CdS [#216], interstitial H by ML-hybrid DFT (HSE06) (remark: further charges may be stable) -> donor level (+/0) above Ev 2.07 eV
amorphous Al45Ba44W11 oxide by ML-DFT (r2SCAN) (remark: a learned potential made the glass) -> total dielectric constant (electronic + ionic) 11.4
Zn3ZrO5 [Cmcm] by ML-DFT (r2SCAN) -> predicted energy band gap 2.14 eV
Zn₀.₅Ga₀.₂₆W₀.₁₇In₀.₀₇O₁.₅₁ glass by ML-r2SCAN+rVV10 (remark: a learned potential made the glass) -> density (d) 5.89 g/cc
Te₀.₇₈Ge₀.₁₈Se₀.₀₄ glass by ML-r2SCAN+rVV10 (remark: a learned potential made the glass) -> Young's modulus E 18.9 GPa
Cu(001)/LaPO₄(010) (monazite structure) by ML-r2SCAN+rVV10 with HSE06 band edges -> n-type barrier height 3.40 eV
GaK₄SbO₇ [#43] by ML-r2SCANh -> predicted energy band gap 4.06 eV
Cd₁₁Na₆Se₉S₁₃ [#3] by ML-r2SCAN+rVV10 (remark: without LO-TO splitting) -> ω_max(Γ) 399 cm^-1
Sb(0001)/SrMoO₄(112) (scheelite structure) by ML-r2SCAN+rVV10 with HSE06 band edges -> n-type barrier height 1.27 eV
aluminum hafnium zirconium oxynitride glass (Al₀.₃₈Hf₀.₃₇Zr₀.₂₅O₁.₄₀₈N₀.₂₆₈) by ML-r2SCAN+rVV10 (remark: a learned potential made the glass) -> density (d) 6.53 g/cc
Nb2Te9 [P-1] by ML-r2SCAN+rVV10 -> electron band mass 0.99 mₑ
AuTi₄SiC₂ [#187] by ML-DFT (r2SCAN) -> Drude plasma frequency 3.43 eV